compound & functional & ΔG_seg (bulk → GB) [eV] \\
\hline
Tl in Cu at 750 K & ML-DFT (r2SCAN) & -0.73 \\